{"compound": "CoCu3Cr8Se16", "space_group": "R3m", "method": "ML-DFT-r2SCAN", "bulk over shear modulus": 2.74}
{"compound": "Ba5Ca2IrAu6", "space_group": "P21/c", "method": "ML-DFT-r2SCAN", "bulk over shear modulus": 2.51}
{"compound": "VIn15Sb8P8", "space_group": "C2", "method": "ML-r²SCAN+rVV10", "bulk over shear modulus": 2.17}
{"compound": "La14Al8Ge3", "space_group": "R-3", "method": "ML-DFT-r2SCAN", "bulk over shear modulus": 1.94}
{"compound": "Ti2TaVN4", "space_group": "P3m1", "method": "ML-DFT-r2SCAN", "bulk over shear modulus": 1.48}
{"compound": "Cs4K5Bi2P3O9F12", "space_group": "C2/c", "method": "ML-DFT-r2SCAN", "bulk over shear modulus": 2.29}
{"compound": "Mn2Ni3Zn", "space_group": "P4/mmm", "method": "ML-DFT-r2SCAN", "bulk over shear modulus": 2.04}
{"compound": "SbAgRhZn", "space_group": "F-43m", "method": "ML-DFT-r2SCAN", "bulk over shear modulus": 6.37}